Surrogate-model predictions

According to ML-estimated r²SCAN+rVV10, P4/mmm MnPd (001)/R-3m RbPrSe2 (10-14) (remark: this method failed a lab check: work of separation) has a work of separation of 1.19 J/m^2.